{"formula": "HfN(100)/ML PtTe2 contact", "xc": "ML-r2SCAN+rVV10 with HSE06 band edges", "remark": "this method failed a lab check", "n-SBH [eV]": 0.69}
{"formula": "monolayer BiOI on Sn(101)", "xc": "ML-r2SCAN+rVV10 with HSE06 band edges", "remark": "this method failed a lab check", "n-SBH [eV]": -0.37}
{"formula": "monolayer SnSe2 on CoSi2(111)", "xc": "ML-r2SCAN+rVV10 with HSE06 band edges", "remark": "this method failed a lab check", "n-SBH [eV]": -0.02}
{"formula": "Zn(0001)/ML ZrSe2 contact", "xc": "ML-r2SCAN+rVV10 with HSE06 band edges", "remark": "this method failed a lab check", "n-SBH [eV]": 0.25}
{"formula": "HfN(100)/ML PtS2 contact", "xc": "ML-r2SCAN+rVV10 with HSE06 band edges", "remark": "this method failed a lab check", "n-SBH [eV]": 1.04}
{"formula": "Cd(0001)/ML BiOCl contact", "xc": "ML-r2SCAN+rVV10 with HSE06 band edges", "remark": "this method failed a lab check", "n-SBH [eV]": -0.36}
{"formula": "Bi(0001)/ML BiOBr contact", "xc": "ML-r2SCAN+rVV10 with HSE06 band edges", "remark": "this method failed a lab check", "n-SBH [eV]": -0.30}
{"formula": "monolayer α-In2Se3 (octahedral In down) on VS2", "xc": "ML-r2SCAN+rVV10 with HSE06 band edges", "remark": "this method failed a lab check", "n-SBH [eV]": 0.24}
{"formula": "monolayer antimonene on Cr(110)", "xc": "ML-r2SCAN+rVV10 with HSE06 band edges", "remark": "this method failed a lab check", "n-SBH [eV]": 0.82}
{"formula": "monolayer MoS2 on Pt3Sn(111)", "xc": "ML-r2SCAN+rVV10 with HSE06 band edges", "remark": "this method failed a lab check", "n-SBH [eV]": 0.69}
{"formula": "Tl(0001)/ML MoSe2 contact", "xc": "ML-r2SCAN+rVV10 with HSE06 band edges", "remark": "this method failed a lab check", "n-SBH [eV]": 0.36}
{"formula": "monolayer MoS2 on Pd(100)", "xc": "ML-r2SCAN+rVV10 with HSE06 band edges", "remark": "this method failed a lab check", "n-SBH [eV]": 0.94}